Estimates, from a fitted model

# ML-estimated band-gap energy [eV]; ML-estimated mean atomic volume [Å³]; ML-estimated fusion temperature [K]
Zn0.7Sr0.3O (P63mc, No. 186) = 3.61 13.6 1796
Yb2Na5P12Cl3O22 = 3.20 16.0 958
NaBSe2 = 2.78 23 766
Er1.4Dy0.6Se3 = 1.53 25 1819
BiIn3TeO9 = 2.95 12.8 1595
Cr2Se0.5O2.5 = 1.97 11.0 2005
Cu3NbS3.87Se0.13 = 2.55 20 1409
ZnNa2BaS4 = 2.89 24 1200
Ba0.2Ca0.8As2O6 = 5.11 12.1 1455
Na2PdO2 = 1.69 13.2 1285
Ca3Cu2Cl2Se4 = 1.65 23 1110
Cs2WN4.88O1.12 = 2.92 20 885
MoBa2O5 = 3.48 15.9 1698
Rb1.4K0.6PdBr4 = 1.67 36 748
Cr0.9Mo0.1Bi2Br2O11 = 2.67 14.9 753
ordered Cd0.4Hg0.4Mg0.2Te = 0.95 33 1059
LaBe3P3 = 0.45 16.0 1815
SrSiAg2Se4 = 1.60 25 1176
WBaS2O14I2 = 3.59 15.1 872
Y2Te3 = 1.15 34 1798
AgGa0.2In0.8Te2 = 1.05 32 1003
In1.72P0.2444As0.0156S3 = 2.39 23 1199
LiRbTe = 3.01 32 1072
InAg1.75Sb5.175Bi0.575Se11 = 0.87 26 834